These calculated values have been blurred a little, so none is exact

monoclinic HfO2 [P21/c], Br diffusing interstitially, -1 charge state by approximate HSE (remark: The r2SCAN search in 240 sites also met a path whose top is at only about 1.2 eV) -> (1 0 0) in-plane migration barrier 1.08 eV
α-Al2O3 [R-3c], N on O's site next to a vacancy of Al by approximate HSE (remark: N_O–v_Al(+2) can rearrange into a lower defect; N_O–v_Al can rearrange into a lower defect) -> trap level Et − Ev (+2/+4) 1.28 eV